Values estimated by a neural network (not simulated directly):

crystal; space group; functional; static dielectric constant
In3SbAs2; Cmc21; ML-r2SCAN; 16.4
SrGa2P2; P6_3/mmc; ML-r²SCAN and r²SCAN+rVV10; 15.5
BiSeAt; P3m1; ML-HSEsol; 31.7
ZnVAsO6; P-31c; ML-r2SCAN; 35.7
RbLi2AsS4; I-42m; ML-r²SCAN and r²SCAN+rVV10; 6.6
Ba4Al5GeTe3Se10; P-31m; ML-r²SCAN+rVV10; 11.9
AgBaP; P6_3/mmc; ML-r²SCAN and r²SCAN+rVV10; 22.3
Hg3Se2F2; I2_13; ML-r2SCAN; 21.4
Rb2K2IrO4; C2/m; ML-r2SCAN; 8.6
Cs6Mn3Fe2F24; Fm-3m; ML-r²SCAN+U and HSE06; 5.74
CaMnAl2O6; P2_1; ML-r²SCAN+U and HSE06; 12.2
Sr3BCAsBr2; Pnma; ML-r2SCAN; 9.8
SrDyGeRuO6; P212121; ML-r2SCAN; 16.0
C5H5BF4KNO; Pbcm; ML-r²SCAN and r²SCAN+rVV10; 3.81
ScAl2CON; R-3m; ML-r2SCAN; 19.2
Zr3SiO8; P1; ML-r2SCAN; 19.1
NiAs2Se6; C2; ML-r²SCAN and r²SCAN+rVV10; 17.3
RaSnO3; Pm-3m; ML-r²SCANh; 17.9
RbPrCr2Se8; P-1; ML-r2SCAN; 13.2
Ca4Zn3H14; P-62m; ML-r2SCAN; 14.4
NH4Mg3AlSi3O10(OH)2; P21; ML-r²SCAN and HSE06; 5.21
Ba2Hg(BO3)2; Pbca; ML-r²SCAN0; 8.7
ZnF2; Pa-3; ML-r2SCAN; 10.4
MnSbS2Br; Pnma; ML-r²SCAN+rVV10 and PBEsol+U; 28.9
RaSO4; I41/a; ML-r2SCAN; 8.6
K2CsInP2; Ibam; ML-HSE06; 12.7
BaNi2S4; P2_1/m; ML-r2SCAN; 14.0
Sr2AlV11O22; Amm2; ML-r²SCAN+U+rVV10 and HSE06; 21.4
TiCd3InAgSe7; Cc; ML-r²SCAN and r²SCAN+rVV10; 10.8
Hf4Mg2Ge3O16; P-1; ML-r²SCAN0; 13.7
Rb4Tl7Ag2I15; P1; ML-r²SCAN and r²SCAN+rVV10; 14.2
TiW2O8; P2/c; ML-r2SCAN; 32.2